Surrogate-model predictions

rhombohedral B(11-20) with a cubic LaPb3(110) overlayer; estimated r²SCAN+rVV10 (remark: this method failed a lab check: work of separation); work of separation per unit area: 2.26 J m-2
orthorhombic Ta5B6(010) with an orthorhombic Mo2C(010) overlayer; estimated r²SCAN+rVV10; work of separation per unit area: 5.51 J m-2
t-HfO2(001) with an orthorhombic SrBi2Ta2O9(100) overlayer; estimated r²SCAN+rVV10; work of separation per unit area: 1.88 J m-2
P-3m1 Ta2C(01-11) on Pm-3m Ba3SnO(100); estimated r²SCAN+rVV10; work of separation per unit area: 2 J m-2
NaCl-type GdSb(100) with a full-Heusler Co2MnSn(100) overlayer; estimated r²SCAN+rVV10; work of separation per unit area: 2.84 J m-2
monoclinic Sb2AsS2(20-1) with a NaCl-type ThP(100) overlayer; estimated r²SCAN+rVV10 (remark: this method failed a lab check: work of separation); work of separation per unit area: 0.79 J m-2
tetragonal TaMoN(001) with a tetragonal Ta4N5(001) overlayer; estimated r²SCAN+rVV10; work of separation per unit area: 1.87 J m-2
P-3m1 MgI2(0001) on Ama2 Sr2SnS4(100); estimated r²SCAN+rVV10; work of separation per unit area: 0.2 J m-2
rhombohedral BaSiF6(11-20) with a hexagonal Zr(0001) overlayer; estimated r²SCAN+rVV10 (remark: this method failed a lab check: work of separation); work of separation per unit area: 0.81 J m-2
cubic Pd3Sn(110) with a tetragonal TiSb2(101) overlayer; estimated r²SCAN+rVV10; work of separation per unit area: 2.68 J m-2
Pmmn Ag3Sn(100) on Fm-3m Li2Te(111); estimated r²SCAN+rVV10 (remark: this method failed a lab check: work of separation); work of separation per unit area: 0.48 J m-2
cubic CuBr(100) with an orthorhombic Sb2Se3(100) overlayer; estimated r²SCAN+rVV10; work of separation per unit area: 0.39 J m-2
Fd-3m YIr2(110) on P-62m Pt2Ge(10-10); estimated r²SCAN+rVV10; work of separation per unit area: 3.91 J m-2
rock-salt ThGe(100) with a body-centered cubic Nb(110) overlayer; estimated r²SCAN+rVV10; work of separation per unit area: 2.99 J m-2
Fm-3m RbBr(100) on R-3m RbTmO2(0001); estimated r²SCAN+rVV10; work of separation per unit area: 0.17 J m-2
Ni(111)/monazite-type LaPO4(010) interface; estimated r²SCAN+rVV10 (remark: this method failed a lab check: a work of adhesion's change between two substrates); interface separation energy: 0.77 J m-2
I4/mcm W2B(101) on Fm-3m ZrN(100); estimated r²SCAN+rVV10; work of separation per unit area: 3.33 J m-2
α-V3S(110) with a body-centered cubic Ta(111) overlayer; estimated r²SCAN+rVV10; work of separation per unit area: 4.06 J m-2
cubic YB6(111) with a fcc Cu(111) overlayer; estimated r²SCAN+rVV10; work of separation per unit area: 2.28 J m-2
hexagonal close-packed Os(0001) with a tetragonal NbTe4(100) overlayer; estimated r²SCAN+rVV10; work of separation per unit area: 1.67 J m-2
rhombohedral CaSnF6(01-12) with an orthorhombic CaSnO3(001) overlayer; estimated r²SCAN+rVV10; work of separation per unit area: 1.21 J m-2
hexagonal Re(10-10) with a cementite-type Cr3C(011) overlayer; estimated r²SCAN+rVV10; work of separation per unit area: 6.1 J m-2
SiO2(110) (I-42d) with a cubic Sc3InN(100) overlayer; estimated r²SCAN+rVV10 (remark: this method failed a lab check: work of separation); work of separation per unit area: 2.41 J m-2
CaF2-type NiSi2(110) with a B2 TmTl(110) overlayer; estimated r²SCAN+rVV10; work of separation per unit area: 2.59 J m-2
hexagonal NiAs(10-10) with a cubic Co2MnSi(211) overlayer; estimated r²SCAN+rVV10; work of separation per unit area: 2.48 J m-2
bcc Cs(100) with a body-centered cubic Mo(110) overlayer; estimated r²SCAN+rVV10; work of separation per unit area: 1.08 J m-2
cubic VN(100) with a cubic RuAl(110) overlayer; estimated r²SCAN+rVV10; work of separation per unit area: 2.87 J m-2
hexagonal SrAs(10-10) with a hexagonal Sr(10-11) overlayer; estimated r²SCAN+rVV10 (remark: this method failed a lab check: work of separation); work of separation per unit area: 1.15 J m-2
I4mm Pb2ZrTiO6(110) [perovskite (100)] on Im-3 IrP3(100); estimated r²SCAN+rVV10; work of separation per unit area: 0.94 J m-2
orthorhombic AlO2H(100) with a hexagonal Re(0001) overlayer; estimated r²SCAN+rVV10 (remark: this method failed a lab check: work of separation); work of separation per unit area: 0.58 J m-2
Im-3m Na(111) on P212121 ZnO2H2(001); estimated r²SCAN+rVV10 (remark: this method failed a lab check: work of separation); work of separation per unit area: 1.04 J m-2
anti-K2NiF4-type Ca4Bi2O(001) with a cubic Cu3NbS4(100) overlayer; estimated r²SCAN+rVV10; work of separation per unit area: 0.9 J m-2